Estimated by a model fitted to DFT

Crystal; Theory; Remark; Ideal work of separation [J m⁻²]
P-3m1 CaMg2N2(0001) on top of P-62m NaO(0001); ML-r²SCAN+rVV10; -; 0.58
P42/mnm RuO2(101) on P6/mmm NdGa2(10-11); ML-r²SCAN+rVV10; -; 2.95
WO3(−101)–Ni(001) interface; ML-r²SCAN+rVV10; this method failed a lab check: a work of adhesion's change between two substrates; 1.2
Pm-3m Cu3Au(100) on Pnma YF3(010); ML-r²SCAN+rVV10; this method failed a lab check: work of separation; 0.44
P4/nmm ZrSiSe(001) on top of Pbcn MgNb2O6(110); ML-r²SCAN+rVV10; this method failed a lab check: work of separation; 0.37
Pnma Ni2Si(100) on I4/mcm Ta2Ni(110); ML-r²SCAN+rVV10; -; 5.05
Cmcm HfSi2(001) on top of I-4 InPS4(100); ML-r²SCAN+rVV10; this method failed a lab check: work of separation; 1.05
P6_3/mmc Tl(0001) on top of P-6m2 NbN(10-10); ML-r²SCAN+rVV10; -; 1.03
Pm-3m TmIn3(110) on top of Fm-3m ZrN(100); ML-r²SCAN+rVV10; -; 1.55
I4/mcm Ta2B(101) on top of I4/mmm Pt2Si(101); ML-r²SCAN+rVV10; -; 4.05
Fm-3m Al(100) on top of I4/mmm Ba3In2O6(001); ML-r²SCAN+rVV10; this method failed a lab check: work of separation; 1.32
Fm-3m Ir(111) on top of Pnma CaTiO3(010); ML-r²SCAN+rVV10; this method failed a lab check: work of separation; 1.54